Machine-learning estimates, not calculations

With surrogate HSE06, we obtain for Mn on Si's site next to P on C's site in 3C-SiC in F-43m a neutral complex dissociation energy of 1.66 eV.
Calculations on an extra, interstitial Cr atom beside Sr on the La site in hexagonal La2O3 with ML-predicted HSE06 yield a binding energy in the neutral charge state of 3.61 eV.
Calculations on N occupying one O site with the V_Zr defect as its nearest neighbour in monoclinic ZrO2 in P21/c with ML-estimated HSE06 yield a neutral complex dissociation energy of 4.47 eV.
Calculations on a nearest-neighbor pair of Nb on the Hf site and B on the Hf site in HfO2 in Pca21 with ML-estimated HSE06 yield a binding energy associated with B_Hf(-3) + Nb_Hf(-2) → B_Hf–Nb_Hf(-5) of -0.22 eV.
Calculations on Cl at a site normally held by O next to the P-on-O substitution in monoclinic Ga2O3 with ML-estimated HSE06 yield a pair binding energy (Cl_O(+1) + P_O(+1) → Cl_O–P_O(+2)) of -0.13 eV.
Calculations on Ca at a site normally held by Hf with the Sc-on-Hf substitution as its nearest neighbour in HfZrO4 in Pc (an ordered alloy) with estimated HSE06 yield a binding energy (positive if they attract) (Ca_Hf(0) + Sc_Hf(-1) → Ca_Hf–Sc_Hf(-1)) of 0.52 eV.
With ML-predicted HSE06, we obtain for the Ga_O-La_In pair in bixbyite In2O3 a charge-neutral pair binding energy of 0.25 eV.
With ML-HSE06, we obtain for the Cu_i-K_i complex in α-quartz SiO2 a binding energy associated with Cu_i(+2) + K_i(+1) → Cu_i–K_i(+3) of -1.35 eV.
With estimated HSE06, we obtain for Ca on the Sn sublattice in the first coordination shell of a single Se atom replacing O in rutile SnO2 a charge-conserving binding energy for Ca_Sn(-1) + Se_O(0) → Ca_Sn–Se_O(-1) of 1.26 eV.
Calculations on interstitial Cl beside Sn at a C site in diamond with estimated HSE06 yield an energy released by the reaction Sn_C(0) + Cl_i(+1) → Sn_C–Cl_i(+1) of 0.47 eV.
Calculations on Hf at a site normally held by Ge paired with substitutional Ca on the Ge site at nearest-neighbour distance in alpha-quartz GeO2 in P3121 with ML-predicted HSE06 yield a pair binding energy for a Fermi level at the conduction band's bottom of 0.14 eV.
With ML-predicted HSE, we obtain for a vanadium interstitial defect complexed with a Te monovacancy in cubic ZnTe in F-43m a binding energy (positive if they attract) (between neutral defects) of 0.97 eV.
Calculations on Be on Ga's site next to Hf on Ga's site in crystalline InGaZnO4, with Ga and Zn ordered in rows with ML-estimated HSE06 yield a binding energy when E_F lies at mid-gap of 0.58 eV.
With ML-predicted HSE06, we obtain for Cu on Y's site next to In on Y's site in cubic Y2O3 a charge-conserving binding energy for Cu_Y(+1) + In_Y(+1) → Cu_Y–In_Y(+2) of 0.48 eV.
With ML-predicted HSE06, we obtain for As substituting for In next to substitutional C on the In sublattice in zinc-blende InP in F-43m a binding energy of the pair in charge state +2 of 0.23 eV.
Calculations on F on the N sublattice and one N atom in an interstitial position on neighbouring sites in cubic BN with ML-estimated HSE06 yield a binding energy (attraction positive) for F_N(+1) + N_i(-1) → F_N–N_i(0) of 4.07 eV.